Approximate values from a learned model for materials that may not exist (not simulated directly):

According to ML-r²SCAN+rVV10 and r²SCAN, Mg2HgCdTe4 [#121] has a maximum longitudinal piezoelectric voltage coefficient of 40 mV m/N.
At the ML-r²SCAN+rVV10 and r²SCAN level, Ti2(ThO3)2(ThO4) [Cmc21] shows a maximum longitudinal piezoelectric voltage coefficient of 40 mV m/N.
At the ML-r²SCAN+U+rVV10 and HSE06 level, NH4V(NH3)O(MoO4) [#4] shows a maximum longitudinal piezoelectric voltage coefficient of 162 mV m/N.
According to ML-r2SCAN, Ba5ZrTi4O15 [#35] has a maximum longitudinal piezoelectric voltage coefficient of 83 mV m/N.
According to ML-r²SCAN+rVV10 and r²SCAN, Ba4Mo9W3Se30 [#5] has a maximum longitudinal piezoelectric voltage coefficient of 32 mV m/N.
According to ML-r²SCAN and HSE06, VMoSbO6 [#17] has a maximum longitudinal piezoelectric voltage coefficient of 14 mV m/N.
At the ML-r²SCAN+U and HSE06 level, Y3CoO6 [#36] shows a maximum longitudinal piezoelectric voltage coefficient of 23 mV m/N.
At the ML-r2SCAN level, Mg2GeP7Br2Cl [P213] shows a maximum longitudinal piezoelectric voltage coefficient of 52 mV m/N.
At the ML-r²SCAN and HSE06 level, Cu2AsPS7 [#8] shows a maximum longitudinal piezoelectric voltage coefficient of 66 mV m/N.
According to ML-r²SCAN and HSE06, SrPdIrO6 [#149] has a maximum longitudinal piezoelectric voltage coefficient of 16 mV m/N.
According to ML-r2SCAN, CaZr5Ga2Fe2O17 [#146] has a maximum longitudinal piezoelectric voltage coefficient of 30 mV m/N.
According to ML-r²SCAN+rVV10 and r²SCAN, AgCd3PS6 [#9] has a maximum longitudinal piezoelectric voltage coefficient of 114 mV m/N.
According to ML-r²SCAN+U and HSE06, Ca2FeSi2O7 [#113] has a maximum longitudinal piezoelectric voltage coefficient of 28 mV m/N.
At the ML-r2SCAN level, Rb2AgNO4 [#36] shows a maximum longitudinal piezoelectric voltage coefficient of 44 mV m/N.
According to ML-r²SCAN and PBEsol+U, Li2Lu2FeGeS7 [#121] has a maximum longitudinal piezoelectric voltage coefficient of 58 mV m/N.
According to ML-r²SCAN+rVV10 and r²SCAN, CaLa2Te4 [#122] has a maximum longitudinal piezoelectric voltage coefficient of 35 mV m/N.
At the ML-r2SCAN level, Mg4Zn4TeS7 [#216] shows a maximum longitudinal piezoelectric voltage coefficient of 45 mV m/N.
At the ML-r2SCAN level, Sr2N7Br [P213] shows a maximum longitudinal piezoelectric voltage coefficient of 120 mV m/N.
At the ML-r2SCAN level, Hf14ZrTcO32 [#1] shows a maximum longitudinal piezoelectric voltage coefficient of 13 mV m/N.
According to ML-r²SCAN and PBEsol+U, Ag2MnSnSe4 [I-42m] has a maximum longitudinal piezoelectric voltage coefficient of 55 mV m/N.
At the ML-r²SCAN+rVV10 and r²SCAN level, RuMoS4 [P-6m2] shows a maximum longitudinal piezoelectric voltage coefficient of 7 mV m/N.
According to ML-r2SCAN, BaLaHfIn3O9 [#19] has a maximum longitudinal piezoelectric voltage coefficient of 5 mV m/N.
At the ML-r2SCAN level, Li2In2SiS6 [#9] shows a maximum longitudinal piezoelectric voltage coefficient of 82 mV m/N.
At the ML-r²SCAN+U and HSE06 level, NaBeFeF6 [#150] shows a maximum longitudinal piezoelectric voltage coefficient of 20 mV m/N.